To the reader: each result here is what a machine-learned model estimates the named functional would give, not a calculation or measurement. Some random noise has been added.

Q: What is the ML-r2SCAN+rVV10 work of separation after relaxation for the Cd(0001)/B-ended aluminium diboride-type ZrB2(0001) boundary decorated with H impurities at 8.7e14 cm⁻² (remark: this method has passed no lab check, and failed one on pairs that react)? A: 0.9 J/m².
ML-HSE06 predicts the interstitial binding energy (relative to the existing neutral cluster and a distant neutral interstitial, positive if bound) for a single Mo interstitial added to a vacant site bordered by two Te in substitutional positions in silicon to be 2.0 eV.
This section concerns Al(111) on Si3N4(10-10) (β-silicon nitride structure) with a sheet density of 6.8e14 Mn atoms per cm² trapped beneath the film (remark: this method failed its lab check), whose work of separation after relaxation in ML-r2SCAN+rVV10 is 2.8 J/m2.
Note that the ML-HSE06 vacancy-dopant cluster binding energy (amount by which the neutral cluster lies below all its isolated neutral parts) for a vacancy decorated with three Se and one Al on adjacent substitutional sites in Ge is 6.53 eV.
[ML-r2SCAN] The bulk-to-interface segregation energy for the GdSi2/Ge(001) interface with substitutional In (remark: an idealized interface) is about -0.9 eV.
What does ML-r2SCAN give for the relaxed film-substrate work of separation of W(110) in contact with ZrC(001) (rock salt structure) across an interface containing 0.17 ML of C (remark: not checked against measurements)? about 3.51 J/m².
Modelling the Ni(001)-on-ilmenite-type MgTiO3(10-14) interface carrying S impurities at 1.1e15 cm⁻² (remark: not checked against measurements) with ML-r2SCAN, one finds that the work of separation (relaxed, with the impurity staying on whichever surface gives the lower energy) is 0.0 J/m².
The short answer is that the ML-HSE06 trapping energy (energy released when the neutral cluster binds one more neutral interstitial) for the N_i defect held at a vacancy with three Al on neighbouring lattice sites in germanium is 5.7 eV.
Checked the ML-r2SCAN+rVV10 impurity-modified work of separation for Sr(111) bonded to Al-ended V2AlC(0001) (211 MAX structure) with H at an areal density of 7.8 nm^-2 in between (remark: this method has passed no lab check, and failed one on pairs that react) and got about 1.0 J/m².
If you need the pair binding energy (energy of the isolated neutral defects minus that of the neutral pair) for an interstitial N atom next to the Ti_i defect in orthorhombic Si2N2O, ML-HSE06 gives 5.9 eV.
The value we adopt for the ML-HSE06 pairwise binding energy of the 1NN complex of Na at a site normally held by Sn with As substituting for O in SnO2 (remark: all defects neutral) is 6.2 eV.
The entry for the nearest-neighbour pair of the Cu vacancy and the As-on-O substitution in Cu2O records the ML-HSE06 pair binding energy (energy of the isolated neutral defects minus that of the neutral pair) as 1.0 eV.
This section concerns the Pt interstitial at the Si(111) face beneath a layer of VN (rock salt) (remark: an idealized interface), whose interface segregation energy (lowest-energy interface site minus semiconductor bulk site) in ML-r2SCAN is about -0.7 eV.
In this work, the binding energy (separated minus paired, all defects neutral) for a defect pair in α-quartz SiO2 with O at an interstitial site next to one Au atom in place of a host Si atom at the ML-HSE06 level is 2.0 eV.
